Estimated by a model fitted to DFT

Task: estimate the ML-estimated HSE06 hybrid DFT result for interstitial Cu next to interstitial K in alpha-quartz SiO2 in P3221 (remark: shallow levels aren't counted).
Answer: (3+/2+) level's depth below the conduction band minimum 6.84 eV

Q: What does ML-HSE06 hybrid DFT give for Ca on Si's site next to interstitial Be in β-Si3N4 in P63/m (remark: shallow levels aren't counted)?
A: The (0/2−) level relative to the valence band maximum is 4.85 eV.